Approximate values: calculated results with some random noise added.

In this work, the valence band offset (film relative to the substrate) for BaTiO3(100) [Amm2] on HoNiSb(100) [F-43m] (remark: 4f levels left out) at the approximate r2SCAN+rVV10 with HSE06 band edges level is -3.3 eV.
The approximate PBE0 (+/0) level relative to the valence band maximum for Cl on O's site next to Hf on Al's site in α-Al2O3 (R-3c) (remark: Cl_O–Hf_Al(0) has rearranged away from the named sites; the host may rearrange around Cl_O–Hf_Al(0)) is about 6.7 eV.
According to approximate HSE06, the pair binding energy (energy released on pairing) for neutral pair from neutral constituents for the complex formed by interstitial H and an In-for-Cd substitution (H_i–In_Cd) in zincblende CdTe equals about 0.98 eV.
Property: Schottky barrier Φ_p; system: NiSb on Si(110) (remark: this method failed its lab check); approximate r2SCAN with HSE06 band edges value: about 0.36 eV.
Approximate HSE06 puts the metastable (2−/3−) level's depth below the conduction band minimum for the complex formed by a substitutional Si atom and a substitutional Al atom (Si_C–Al_C) in C (Fd-3m, cubic) at about -0.01 eV.
[approximate HSE06] The pair binding energy (energy released on pairing) for neutral pair from neutral constituents for the complex formed by interstitial H and an O-for-C substitution (H_i–O_C) in 3C-SiC (F-43m, cubic) is 2.5 eV.
For the pair binding energy (energy released on pairing) for neutral pair from neutral constituents of the complex formed by a Sr-for-La substitution and a N-for-O substitution (Sr_La–N_O) in rhombohedral perovskite LaAlO3, approximate HSE06 yields 1.68 eV.
If approximate r2SCAN is used for diffusion of the Se_Ge-V_Ge complex in diamond-cubic Ge (Fd-3m, cubic, charge state -2), the resulting max. E_TS over solute jumps is about 0.6 eV.
Here the (2+/+) level relative to the valence band maximum for the complex formed by an O-for-N substitution and an O-for-N substitution (O_N–O_N) in hexagonal BN is given by approximate r2SCAN as 2.44 eV.
With exchange and correlation described by approximate r2SCAN+rVV10 with HSE06 band edges, the Schottky barrier Φ_n for V(110) [Im-3m] deposited on LiAlGe(110) [F-43m] (remark: this method failed a lab check: a barrier's change between two metals on one substrate) is about 0.35 eV.
For N migration by the interstitial mechanism in AlAs (F-43m, zinc-blende, charge -1), the migration energy (E_m) for three-dimensional transport expected from approximate r2SCAN is 1.62 eV.
With exchange and correlation described by approximate r2SCAN, the dopant energy on the Ga lattice site in the second In0.25Ga0.75As atomic layer from the interface, relative to the primary interface site for Cd in place of Ga or In at the interface of In0.25Ga0.75As on GaAs(001) (1.56×10¹⁴ per cm²) is about 0.02 eV.
For the Zn0.125Cd0.1875Mg0.6875Se/AlP0.4375Sb0.5625 heterojunction grown on InP(110), the valence band offset (first layer relative to the second layer) at the approximate HSE06 with spin–orbit coupling level of theory is -1.78 eV.
